Surrogate-model predictions

TiAl(101)/AlN(11−20) (wurtzite structure) interface by ML-predicted r²SCAN+rVV10 (remark: this method failed its lab check) -> reversible work per unit area to separate the interface into two free surfaces 2.26 J/m2
cubic PbTe(100)/orthorhombic YF₃(010) interface by ML-predicted r²SCAN+rVV10 -> work per unit area to separate the interface into two free surfaces 0.24 J/m2
Ce(111) on CdF2(111) (fluorite structure) by ML-predicted r²SCAN+rVV10 (remark: this method failed a lab check: a work of adhesion's change between two substrates) -> reversible work per unit area to separate the interface into two free surfaces 2.83 J/m2
rhombohedral Zr₃O(10-11)/hexagonal CuScO₂(11-20) interface by ML-predicted r²SCAN+rVV10 (remark: this method failed a lab check: work of separation) -> work per unit area to separate the interface into two free surfaces 2.76 J/m2
hexagonal Zr₅Si₃(10-10)/cubic RbAu(110) interface by ML-predicted r²SCAN+rVV10 (remark: this method failed a lab check: work of separation) -> work per unit area to separate the interface into two free surfaces 1.62 J/m2
WC-type MoP(0001)/orthorhombic SrHfO₃(001) interface by ML-predicted r²SCAN+rVV10 (remark: this method failed a lab check: work of separation) -> work per unit area to separate the interface into two free surfaces 2.06 J/m2
cubic CoSi₂(111)/L12 VIr₃(100) interface by ML-predicted r²SCAN+rVV10 -> work per unit area to separate the interface into two free surfaces 4.75 J/m2
Au(111)/B-terminated AlB₂(0001) (aluminium diboride structure) interface by ML-predicted r²SCAN+rVV10 (remark: this method has passed no lab check, and failed one on pairs that react) -> reversible work per unit area to separate the interface into two free surfaces 2.09 J/m2
Ti(0001)/Mo-terminated Mo₂B(001) (CuAl2 structure) interface by ML-predicted r²SCAN+rVV10 (remark: this method has passed no lab check, and failed one on pairs that react) -> reversible work per unit area to separate the interface into two free surfaces 5.19 J/m2
Cmcm SnSe(111) on Fm-3m SrO(100) by ML-predicted r²SCAN+rVV10 -> work per unit area to separate the interface into two free surfaces 0.67 J/m2
Cr(110)/MoN(10−10) (δ-MoN structure) interface by ML-predicted r²SCAN+rVV10 (remark: this method has passed no lab check, and failed one on pairs that react) -> reversible work per unit area to separate the interface into two free surfaces 3.85 J/m2
orthorhombic ZrGe₂(010)/cubic Sc₃InN(110) interface by ML-predicted r²SCAN+rVV10 -> work per unit area to separate the interface into two free surfaces 2.57 J/m2
cubic TmAu(100)/rhombohedral Sr₃P₂O₈(01-12) interface by ML-predicted r²SCAN+rVV10 (remark: this method failed a lab check: work of separation) -> work per unit area to separate the interface into two free surfaces 1.2 J/m2
trigonal Ti₂O(0001)/hexagonal perovskite Ba₅Nb₄O₁₅(0001) interface by ML-predicted r²SCAN+rVV10 (remark: this method failed a lab check: work of separation) -> work per unit area to separate the interface into two free surfaces 2.28 J/m2
cubic ScAl₃(100)/L21 Co₂FeAl(110) interface by ML-predicted r²SCAN+rVV10 -> work per unit area to separate the interface into two free surfaces 3.57 J/m2
orthorhombic IrGe(011)/tetragonal TaO₂(110) interface by ML-predicted r²SCAN+rVV10 -> work per unit area to separate the interface into two free surfaces 1.29 J/m2
P63/m Ti3Se4(10-10) on F-43m ZnSe(110) by ML-predicted r²SCAN+rVV10 (remark: this method failed a lab check: work of separation) -> work per unit area to separate the interface into two free surfaces 0.81 J/m2
MAX-phase Ti₂GaN(0001)/cubic HfRu(111) interface by ML-predicted r²SCAN+rVV10 -> work per unit area to separate the interface into two free surfaces 4.87 J/m2
cubic NdSe(100)/tetragonal MnPd(110) interface by ML-predicted r²SCAN+rVV10 -> work per unit area to separate the interface into two free surfaces 1.87 J/m2
I41/amd Sn(100) on C2/m Gd3BiO3(001) by ML-predicted r²SCAN+rVV10 (remark: this method failed a lab check: work of separation) -> work per unit area to separate the interface into two free surfaces 0.87 J/m2
Pnma GdAlO3(001) on P63/mmc Sc2O2S(0001) by ML-predicted r²SCAN+rVV10 -> work per unit area to separate the interface into two free surfaces 1.48 J/m2
Sc(0001)/Ni₂B(112) (CuAl2 structure) interface by ML-predicted r²SCAN+rVV10 (remark: this method has passed no lab check, and failed one on pairs that react) -> reversible work per unit area to separate the interface into two free surfaces 4.26 J/m2
Al3Sc(111) on Mo-ended SrMoO3(001) (cubic perovskite structure) by ML-predicted r²SCAN+rVV10 (remark: this method has passed no lab check, and failed one on pairs that react) -> reversible work per unit area to separate the interface into two free surfaces 2.23 J/m2
rhombohedral Bi(01-12)/tetragonal Mn₂Au(001) interface by ML-predicted r²SCAN+rVV10 -> work per unit area to separate the interface into two free surfaces 2.22 J/m2
hexagonal Ti₂GaC(0001)/cubic Pd₃Sn(111) interface by ML-predicted r²SCAN+rVV10 -> work per unit area to separate the interface into two free surfaces 4.25 J/m2
cubic ScPd₃(110)/cubic SrTiO₃(110) interface by ML-predicted r²SCAN+rVV10 (remark: this method failed a lab check: work of separation) -> work per unit area to separate the interface into two free surfaces 1.91 J/m2
orthorhombic CaTi₂O₄(001)/WC-type MoP(0001) interface by ML-predicted r²SCAN+rVV10 -> work per unit area to separate the interface into two free surfaces 3.12 J/m2
orthorhombic ZrPtGe(100)/zircon-type HfSiO₄(101) interface by ML-predicted r²SCAN+rVV10 (remark: this method failed a lab check: work of separation) -> work per unit area to separate the interface into two free surfaces 2.25 J/m2
rhombohedral CaGa₂As₂(11-20)/cubic PbSe(100) interface by ML-predicted r²SCAN+rVV10 -> work per unit area to separate the interface into two free surfaces 0.63 J/m2
cubic Cu₃NbS₄(100)/rhombohedral NaYS₂(10-14) interface by ML-predicted r²SCAN+rVV10 -> work per unit area to separate the interface into two free surfaces 0.92 J/m2
tetragonal YB₄(100)/orthorhombic Pt₂Ge₃(100) interface by ML-predicted r²SCAN+rVV10 -> work per unit area to separate the interface into two free surfaces 2.67 J/m2
fcc Au(110)/half-Heusler LiZnP(110) interface by ML-predicted r²SCAN+rVV10 (remark: this method failed a lab check: work of separation) -> work per unit area to separate the interface into two free surfaces 1.71 J/m2